Properties predicted by machine learning:

Q: What does ML-r2SCAN+rVV10 give for bilayer V2CSe2 (remark: this method failed a lab check)?
A: The energy per unit area required to separate the layers is 0.389 J m-2.

Q: What does ML-r2SCAN+rVV10 give for bilayer TcTe (remark: this method failed a lab check)?
A: The energy per unit area required to separate the layers is 0.361 J m-2.